Estimated by a model fitted to DFT

Within surrogate r²SCAN+rVV10, Fm-3m InTe(100) on Fm-3m GeTe(110) (remark: this method failed a lab check: work of separation) is found to have a work of separation of 0.49 J/m².
Within surrogate r²SCAN+rVV10, Pnma Cr3C2 (001)/P42/mnm CoF2 (100) (remark: this method failed a lab check: work of separation) is found to have a work of separation of 1.73 J/m².
Within surrogate r²SCAN+rVV10, P63/mmc BN (0001)/Fm-3m SnTe (100) is found to have a work of separation of 0.32 J/m².
NiAl(110) on SnO2-ended BaSnO3(001) (cubic perovskite structure) was studied in surrogate r²SCAN+rVV10 (remark: this method failed a lab check: a work of adhesion's change between two substrates), where its work of separation equals 2.23 J/m².
Within surrogate r²SCAN+rVV10, I4/m Ti5Se4 (110)/P6/mmm HfB2 (0001) is found to have a work of separation of 2.5 J/m².
Pm-3m SrMg (111)/Pm-3n V3Ge (111) was studied in surrogate r²SCAN+rVV10, where its work of separation equals 2.29 J/m².
Within surrogate r²SCAN+rVV10, P-6m2 ZrTe (11-20)/I41md TaP (103) is found to have a work of separation of 1.89 J/m².
Pnma Ru2Si (001)/P42/nmc ZrO2 (001) was studied in surrogate r²SCAN+rVV10 (remark: this method failed a lab check: work of separation), where its work of separation equals 1.45 J/m².
Within surrogate r²SCAN+rVV10, P63/mmc Zr2InN (0001)/I4/mcm Mo5Ge3 (110) is found to have a work of separation of 3.81 J/m².
Within surrogate r²SCAN+rVV10, Pnma CoB(001) on P63/mmc BN(0001) (remark: this method failed a lab check: work of separation) is found to have a work of separation of 0.46 J/m².
Fm-3m Ni (110)/Fm-3m Rb2PtCl6 (111) was studied in surrogate r²SCAN+rVV10 (remark: this method failed a lab check: work of separation), where its work of separation equals 1.25 J/m².
Fm-3m HfN (100)/F-43m AlSb (110) was studied in surrogate r²SCAN+rVV10 (remark: this method failed a lab check: work of separation), where its work of separation equals 1.27 J/m².
Within surrogate r²SCAN+rVV10, I4/mcm CoSn2 (101)/Im-3m Nb (110) is found to have a work of separation of 3.12 J/m².
I-42d CdSnP2 (101)/F-43m CuI (110) was studied in surrogate r²SCAN+rVV10, where its work of separation equals 0.6 J/m².
Within surrogate r²SCAN+rVV10, Fd-3m YPt2(100) on Fm-3m Rh2P(100) is found to have a work of separation of 3.73 J/m².
P4/nmm BaZrN2(001) on Pnma GaO2H(100) was studied in surrogate r²SCAN+rVV10, where its work of separation equals 0.66 J/m².
Within surrogate r²SCAN+rVV10, Fm-3m Th (111)/Ibam V6Si5 (011) is found to have a work of separation of 2.97 J/m².
Within surrogate r²SCAN+rVV10, F-43m AlSb (110)/I4/mmm Ba2PbO4 (001) is found to have a work of separation of 1.28 J/m².
R-3m NaHF2 (01-12)/Fm-3m GeTe (110) was studied in surrogate r²SCAN+rVV10, where its work of separation equals 0.25 J/m².
Within surrogate r²SCAN+rVV10, P212121 Ag2GeO3 (011)/Pm-3m KHgF3 (110) is found to have a work of separation of 0.98 J/m².
Within surrogate r²SCAN+rVV10, F-43m NbRuSb (110)/I-42d CuInTe2 (110) is found to have a work of separation of 1.96 J/m².
Within surrogate r²SCAN+rVV10, Pm-3n V3Sb(100) on Pnma NiGe(011) is found to have a work of separation of 2.97 J/m².
Within surrogate r²SCAN+rVV10, Im-3m Ta (100)/Fm-3m BaS (100) (remark: this method failed a lab check: work of separation) is found to have a work of separation of 1.09 J/m².
Within surrogate r²SCAN+rVV10, Fm-3m Pd (110)/P-4m2 Ga2AsP (112) [zincblende (110)] (remark: this method failed a lab check: work of separation) is found to have a work of separation of 3.12 J/m².